Estimated by a model fitted to DFT

## wurtzite GaN, substitutional B on the Ga sublattice next to Nb substituting for Ga
surrogate HSE06 results
remark: shallow levels aren't counted
transition level below conduction band (+2/+1): 1.09 eV